Surrogate-model predictions

When In on Hf's site next to Te on O's site in monoclinic HfO2 [P21/c] is calculated with ML-HSE06, the binding energy ((In_Hf-Te_O)[+] formed from In_Hf[-] + Te_O[2+], positive = bound) is 1.19 eV.